Machine-learning estimates, not calculations

- Fm-3m Tl2PtCl6(111) on a R3m InSe(0001) substrate: surrogate r²SCAN+rVV10 work of separation (WoS) 0.26 J/m2
- Fd-3m LaMg2(111) on a Cmcm YGe(001) substrate: surrogate r²SCAN+rVV10 work of separation (WoS) 1.71 J/m2
- Pm-3n Nb3Sn(111) on a Fd-3m ScNi2(111) substrate: surrogate r²SCAN+rVV10 work of separation (WoS) 3.68 J/m2
- I4/mcm V5Si3(100) on a Fm-3m LuN(100) substrate: surrogate r²SCAN+rVV10 (remark: this method failed a lab check: work of separation) work of separation (WoS) 3.94 J/m2
- Pm-3m TlCl(110) on a P-3m1 ZrSe2(0001) substrate: surrogate r²SCAN+rVV10 work of separation (WoS) 0.3 J/m2
- P4/mmm CoPt(100) on a Pn-3m Ag2O(110) substrate: surrogate r²SCAN+rVV10 (remark: this method failed a lab check: work of separation) work of separation (WoS) 3.23 J/m2
- R-3c Zr3O(10-11) on P63/m Nb3Te4(10-10): surrogate r²SCAN+rVV10 work of separation (WoS) 1.83 J/m2
- Fm-3m ThN(100) on a Pnma CaH2(001) substrate: surrogate r²SCAN+rVV10 (remark: this method failed a lab check: work of separation) work of separation (WoS) 1.12 J/m2
- Cmcm TiSi2(010) on a Fm-3m ScB12(110) substrate: surrogate r²SCAN+rVV10 work of separation (WoS) 3.92 J/m2
- P63/mmc BN(0001) on a Pmc21 InGaN2(010) [wurtzite (10-10)] substrate: surrogate r²SCAN+rVV10 work of separation (WoS) 0.61 J/m2
- P63/mmc Mg(10-10) on R-3m CsICl2(11-20): surrogate r²SCAN+rVV10 (remark: this method failed a lab check: work of separation) work of separation (WoS) 1.33 J/m2
- P6/mmm ZrB2(0001) on a Pm-3m TlCl(100) substrate: surrogate r²SCAN+rVV10 (remark: this method failed a lab check: work of separation) work of separation (WoS) 0.57 J/m2
- Pm-3m SrMg(110) on a Fddd TiGe2(111) substrate: surrogate r²SCAN+rVV10 work of separation (WoS) 1.9 J/m2
- Cmcm TaB(010) on a R3m NiS(10-11) substrate: surrogate r²SCAN+rVV10 work of separation (WoS) 4.01 J/m2
- Fm-3m ScSe(100) on a Pm-3m ZrIr3(100) substrate: surrogate r²SCAN+rVV10 work of separation (WoS) 3.34 J/m2
- I4/m Ba2CaWO6(001) on a Pbcn Rh2S3(100) substrate: surrogate r²SCAN+rVV10 work of separation (WoS) 1.33 J/m2
- Fm-3m Cu(111) on a F-43m CuCl(110) substrate: surrogate r²SCAN+rVV10 (remark: this method failed a lab check: work of separation) work of separation (WoS) 1.19 J/m2
- P42/mnm TiO2(100) on a P21212 As2SO6(001) substrate: surrogate r²SCAN+rVV10 work of separation (WoS) 0.45 J/m2
- P63/mmc Hf2S(0001) on a Fm-3m NaCl(100) substrate: surrogate r²SCAN+rVV10 (remark: this method failed a lab check: work of separation) work of separation (WoS) 0.45 J/m2
- Fm-3m NdTe(100) on a R-3c Ni3C(10-14) substrate: surrogate r²SCAN+rVV10 work of separation (WoS) 2.54 J/m2
- Fm-3m BaTe(100) on a Pm-3m CsPbF3(110) substrate: surrogate r²SCAN+rVV10 work of separation (WoS) 0.42 J/m2
- Fm-3m Cu(111) on a Pm-3m TmAu(111) substrate: surrogate r²SCAN+rVV10 work of separation (WoS) 2.68 J/m2
- P4/mmm FePt(101) on a P63mc MgTe(10-10) substrate: surrogate r²SCAN+rVV10 (remark: this method failed a lab check: work of separation) work of separation (WoS) 1.22 J/m2
- C2/m Ni3Sn4(20-1) on a R-3m SmSI(0001) substrate: surrogate r²SCAN+rVV10 (remark: this method failed a lab check: work of separation) work of separation (WoS) 0.38 J/m2
- P63mc CdS(11-20) on a Fm-3m KI(110) substrate: surrogate r²SCAN+rVV10 work of separation (WoS) 0.3 J/m2
- Cmcm TlI(010) on a Pnma Ca2SiO4(010) substrate: surrogate r²SCAN+rVV10 work of separation (WoS) 0.65 J/m2
- Fm-3m HoS(100) on an I4/mmm Sr2ZnN2(110) substrate: surrogate r²SCAN+rVV10 (remark: this method failed a lab check: work of separation) work of separation (WoS) 1.18 J/m2
- Fm-3m VH2(110) on a P-3m1 MgI2(0001) substrate: surrogate r²SCAN+rVV10 (remark: this method failed a lab check: work of separation) work of separation (WoS) 0.32 J/m2
- P6/mmm ThNi2(10-11) on a Pnma MoO3(100) substrate: surrogate r²SCAN+rVV10 (remark: this method failed a lab check: work of separation) work of separation (WoS) 3.49 J/m2
- P6/mmm ZrB2(0001) on an Imm2 Cu2GeTe3(121) substrate: surrogate r²SCAN+rVV10 work of separation (WoS) 2.83 J/m2
- PbF2(110)–Bi(0001) interface: surrogate r²SCAN+rVV10 (remark: this method failed a lab check: a work of adhesion's change between two substrates) interfacial cleavage energy 0.24 J/m2
- P-3m1 MgO2H2(0001) on a Pnma PbBr2(001) substrate: surrogate r²SCAN+rVV10 work of separation (WoS) 0.24 J/m2